Output of a DFT surrogate for real and hypothetical materials

formula  method  remark  ΔEv (first layer relative to the second layer) [eV]
interface of BaTi0.5Ge0.5O3 with SrHfO3 on a (001) LaScO3 substrate  an ML model of a dielectric-dependent hybrid + spin-orbit coupling  this method failed a lab check  0.7
interface of β-Al0.25In0.5Ga1.25O3 with β-Al0.75Ga1.25O3 on a (001) β-Ga2O3 substrate  an ML model of a dielectric-dependent hybrid + spin-orbit coupling  this method failed a lab check  0.2
interface of β-Al0.5Ga1.5O3 with β-Al1.25Ga0.75O3 on a (001) β-AlGaO3 substrate  an ML model of a dielectric-dependent hybrid + spin-orbit coupling  this method failed a lab check  0.2
interface of BaZr0.5Sn0.5O3 with Sr0.5Pb0.5Zr0.75Ti0.25O3 on a (001) Ba0.5Sr0.5HfO3 substrate  an ML model of a dielectric-dependent hybrid + spin-orbit coupling  this method failed a lab check  -1.2